These calculated values have been blurred a little, so none is exact

## polar orthorhombic hafnia in Pca21, Ti–vacancy defect pair (TiHf–VHf)
approximate HSE06 results
remark: Ti_Hf–v_Hf can rearrange into a lower defect; v_Hf can rearrange into a lower defect
complex binding energy for (Ti_Hf-v_Hf)^2- formed from Ti_Hf^0 + v_Hf^2- (positive if bound): 0.49 eV